{"compound": "LaNbGe3", "space_group": "No. 194", "method": "ML-r2SCAN", "ρλ along the worst axis [×10⁻¹⁶ Ω m²]": 31.2}
{"compound": "Sr2MgInGaPd5", "space_group": "No. 187", "method": "ML-r2SCAN", "ρλ along the worst axis [×10⁻¹⁶ Ω m²]": 23.1}
{"compound": "Al3Ge4P2Pt3C6", "space_group": "No. 5", "method": "ML-r2SCAN", "ρλ along the worst axis [×10⁻¹⁶ Ω m²]": 124}
{"compound": "Y3RhIr2In3", "space_group": "No. 189", "method": "ML-r2SCAN", "ρλ along the worst axis [×10⁻¹⁶ Ω m²]": 24.0}
{"compound": "MgAg2Sn", "space_group": "P4/mmm", "method": "ML-r2SCAN", "ρλ along the worst axis [×10⁻¹⁶ Ω m²]": 13.0}
{"compound": "MoCr5Ir6", "space_group": "No. 5", "method": "ML-r2SCAN", "ρλ along the worst axis [×10⁻¹⁶ Ω m²]": 19.9}
{"compound": "Rh4PtGa5", "space_group": "No. 42", "method": "ML-r2SCAN", "ρλ along the worst axis [×10⁻¹⁶ Ω m²]": 24.6}
{"compound": "Hf3VSb2P2", "space_group": "P3m1", "method": "ML-r2SCAN", "ρλ along the worst axis [×10⁻¹⁶ Ω m²]": 52}
{"compound": "Y6Co3Te2Se", "space_group": "No. 12", "method": "ML-r2SCAN+rVV10", "ρλ along the worst axis [×10⁻¹⁶ Ω m²]": 112}
{"compound": "Rh3CoCu2Al3", "space_group": "P-62m", "method": "ML-r2SCAN", "ρλ along the worst axis [×10⁻¹⁶ Ω m²]": 19.4}
{"compound": "Zr4N3", "space_group": "C2/m", "method": "ML-r2SCAN", "ρλ along the worst axis [×10⁻¹⁶ Ω m²]": 20.0}
{"compound": "CaMg5Au2", "space_group": "No. 71", "method": "ML-r2SCAN", "ρλ along the worst axis [×10⁻¹⁶ Ω m²]": 14.0}
{"compound": "Ba2YTa6MoAu4", "space_group": "Imm2", "method": "ML-r2SCAN", "ρλ along the worst axis [×10⁻¹⁶ Ω m²]": 52}
{"compound": "CaPtSi3", "space_group": "No. 10", "method": "ML-r2SCAN", "ρλ along the worst axis [×10⁻¹⁶ Ω m²]": 37.4}
{"compound": "Zr3NbMg8", "space_group": "No. 160", "method": "ML-r2SCAN", "ρλ along the worst axis [×10⁻¹⁶ Ω m²]": 32.1}
{"compound": "Al3Ti13", "space_group": "No. 8", "method": "ML-r2SCAN", "ρλ along the worst axis [×10⁻¹⁶ Ω m²]": 53}
{"compound": "Cr2ONi", "space_group": "No. 25", "method": "ML-r2SCAN", "ρλ along the worst axis [×10⁻¹⁶ Ω m²]": 80}
{"compound": "Ba12Ca2In9Au7", "space_group": "No. 71", "method": "ML-r2SCAN", "ρλ along the worst axis [×10⁻¹⁶ Ω m²]": 86}
{"compound": "La2Ru3In9", "space_group": "No. 63", "method": "ML-r2SCAN", "ρλ along the worst axis [×10⁻¹⁶ Ω m²]": 37.0}
{"compound": "Ti2Ni2Ag3", "space_group": "No. 65", "method": "ML-r2SCAN", "ρλ along the worst axis [×10⁻¹⁶ Ω m²]": 33.8}
{"compound": "PuOs3Si2", "space_group": "No. 191", "method": "ML-r2SCAN", "ρλ along the worst axis [×10⁻¹⁶ Ω m²]": 24.8}
{"compound": "BaRhCuAl", "space_group": "No. 160", "method": "ML-r2SCAN", "ρλ along the worst axis [×10⁻¹⁶ Ω m²]": 40.4}
{"compound": "B4Ti2Sb", "space_group": "No. 139", "method": "ML-r2SCAN", "ρλ along the worst axis [×10⁻¹⁶ Ω m²]": 31.5}
{"compound": "GaSiAg8Pd2", "space_group": "No. 136", "method": "ML-r2SCAN", "ρλ along the worst axis [×10⁻¹⁶ Ω m²]": 16.2}